According to ML-r2SCAN, monoclinic Hf₂Nb₇Ge₅C₆ (C2/m, monoclinic) has a B0 of 197 GPa. At the ML-r2SCAN level, Sc2Re3Sn (P63/mmc) shows a B0 of 188 GPa. According to ML-r2SCAN, trigonal ZnCd₂O₃ (P3̄m1, trigonal) has a B0 of 159 GPa. At the ML-r2SCAN level, trigonal Ti₂In₅Fe₅Co₃ (P3̄m1, trigonal) shows a B0 of 114 GPa. At the ML-r2SCAN+U level, rhombohedral Mn₂₁Cr₂O₅₅ (R3m, rhombohedral) shows a B0 of 83 GPa. At the ML-r2SCAN+rVV10 level, TaPd2Se4 (P21/m) shows a B0 of 41.4 GPa. According to ML-r2SCAN+rVV10, orthorhombic LiTeI₄ (Cccm, orthorhombic) has a B0 of 17.5 GPa. According to ML-r2SCAN, monoclinic Ca₂Ru₂BP₂ (C2/m, monoclinic) has a B0 of 90 GPa. According to ML-r2SCAN, hexagonal ScCoTl (P6̄2m, hexagonal) has a B0 of 89 GPa. According to ML-r2SCAN+rVV10, La6AlTlGe3Cl10 (P-1) has a B0 of 30.5 GPa. According to ML-r2SCAN+rVV10, triclinic TbBi₆AsSe₁₂ (P1̄, triclinic) has a B0 of 32.2 GPa. At the ML-r2SCAN level, trigonal Zr₁₈Al₆Co₆B₇ (P3m1, trigonal) shows a B0 of 133 GPa.